Surrogate-model predictions

Compound; Symmetry; Case; Theory; Remark; Result
monoclinic HfO2; -; nearest-neighbor pair of a lanthanum atom occupying a hafnium site and a beryllium atom occupying a hafnium site; ML-predicted HSE06; shallow levels aren't counted; transition level above valence band (-1/-3) 2.08 eV
c-BN; -; F on N's site next to a vacancy of N; ML-predicted HSE06; shallow levels aren't counted; +2/+1 thermodynamic level (from VBM) 2.58 eV
zinc-blende GaAs; -; Br occupying one As site directly beside substitutional Zn on the Ga site; ML-HSE06; shallow levels aren't counted; thermodynamic +1/-1 level above the valence band 1.33 eV
wurtzite GaN; P63mc; chlorine interstitial beside a P_N substitution; estimated HSE06; shallow levels aren't counted; transition level above valence band (+1/0) 2.49 eV
β-Ga2O3; C2/m; complex of a Sc_Ga substitution and a Ni interstitial; ML-HSE06; shallow levels aren't counted; ε(+1/0) − E_V 3.22 eV
4H-SiC; P63mc; oxygen at a silicon site paired with platinum replacing a carbon atom; ML-estimated HSE06; shallow levels aren't counted; +2/+1 level relative to the VBM 0.95 eV
low quartz (SiO2); -; zirconium in place of one silicon atom beside arsenic replacing an oxygen atom; estimated HSE06; shallow levels aren't counted; +3/+2 level relative to the VBM 0.96 eV
C; Fd-3m; C interstitial as a nearest neighbour of an interstitial O atom; ML-HSE06; shallow levels aren't counted; energy of the 0/-1 transition above the valence band top 3.89 eV
InGaZnO4; P2/m; nearest-neighbour configuration of Al occupying one In site and the Na_Zn substitutional defect, an ordered alloy; surrogate HSE06; shallow levels aren't counted; transition level above valence band (0/-1) 0.6 eV
hexagonal La2O3; -; interstitial N atom immediately neighbouring the Si-on-La substitution; ML-estimated HSE06; shallow levels aren't counted; transition level above valence band (+3/+2) 2.06 eV
rutile SnO2; -; 1NN complex of a single Si atom replacing Sn with a single P atom replacing O; surrogate HSE06; shallow levels aren't counted; +3/+1 thermodynamic level (from VBM) 1.88 eV
α-Al2O3; -; first-neighbour pair formed by interstitial Cl and F occupying one O site; ML-HSE06; shallow levels aren't counted; transition level above valence band (+3/+2) 0.1 eV
quartz-type GeO2; -; Fe interstitial beside Mg replacing a Ge atom; ML-estimated HSE06; shallow levels aren't counted; transition level above valence band (+1/0) 1.99 eV
cubic AlAs; -; complex of Ba at an Al site and a N atom at an interstitial site; surrogate HSE06; shallow levels aren't counted; (+2/+1) level measured from the valence band maximum 0.08 eV
bulk 2H-WS2; -; one W atom in an interstitial position directly beside interstitial Ni; ML-predicted HSE06; shallow levels aren't counted; energy of the +1/0 transition above the valence band top 0.97 eV
w-AlN; -; B on Al's site next to Na on Al's site; estimated HSE06; shallow levels aren't counted; location of ε(0/-1) above the valence band edge 1.25 eV
β-Si3N4; -; nearest-neighbor pair of Sc replacing a Si atom and Be in place of one Si atom; ML-predicted HSE06; shallow levels aren't counted; transition level above valence band (-2/-3) 2.56 eV
hafnon, HfSiO4; -; Mg on the Hf site paired with Sn replacing a Si atom; ML-HSE06; shallow levels aren't counted; transition level above valence band (-2/-4) 6.39 eV
2H-MoS2; -; nearest-neighbor pair of interstitial S and a La_Mo substitution; surrogate HSE06; shallow levels aren't counted; ε(0/-1) − E_V 0.73 eV
diamond cubic Si; Fd-3m; interstitial C paired with K substituting for Si at nearest-neighbour distance; surrogate HSE06; shallow levels aren't counted; transition level above valence band (0/-1) 0.69 eV
ZB InP; -; Ca occupying one In site next to Cd at a site normally held by In; ML-HSE06; shallow levels aren't counted; -1/-2 level relative to the VBM 0.31 eV
antiferrodistortive SrTiO3; -; interstitial C atom and one H atom in an interstitial position on neighbouring sites; surrogate HSE06; shallow levels aren't counted; +2/+1 thermodynamic level (from VBM) 2.59 eV
HfZrO4; Pc; complex of Sr substituting for Hf and W in place of one Hf atom, an ordered alloy; ML-HSE06; shallow levels aren't counted; energy of the -5/-6 transition above the valence band top 5.55 eV
monoclinic ZrO2; -; Ga on Zr's site next to W on Zr's site; ML-estimated HSE06; shallow levels aren't counted; transition level above valence band (-1/-2) 4.96 eV
zinc-blende GaP; -; Ag on Ga's site next to interstitial Fe; ML-predicted HSE06; shallow levels aren't counted; E(-1/-2) − E_VBM 1.96 eV
zircon (ZrSiO4); -; La on Zr's site next to a vacancy of Si; ML-estimated HSE06; shallow levels aren't counted; ε(-1/-2) above the valence band maximum 2.57 eV
ceria (CeO2); -; 1NN complex of a single P atom replacing Ce with substitutional Zr on the Ce site; ML-predicted HSE06; shallow levels aren't counted; location of ε(-1/-3) above the valence band edge 3.4 eV
cubic Y2O3; Ia-3; substitutional Al on the Y sublattice next to a C atom occupying an O site; ML-estimated HSE06; shallow levels aren't counted; transition level above valence band (+6/+4) 2.05 eV
bixbyite diindium trioxide; -; complex formed by vanadium at an interstitial site and a tellurium substitutional on oxygen; ML-DFT-HSE06; shallow levels aren't counted; ε(+3/+2) − E_v 1.99 eV
germanium; -; nearest-neighbour pair of C on the Ge sublattice and an extra C atom between lattice sites; ML-predicted HSE06; shallow levels aren't counted; 0/-1 ionization level above the VBM 0.73 eV
zinc-blende ZnSe; -; first-neighbour pair formed by Sc at a site normally held by Zn and the Nb-on-Zn substitution; ML-HSE06; shallow levels aren't counted; +2/+1 thermodynamic level (from VBM) 1.57 eV
wurtzite ZnO; -; As on Zn's site next to N on O's site; ML-HSE06; shallow levels aren't counted; ε(+2/+1) above the valence band maximum 1.67 eV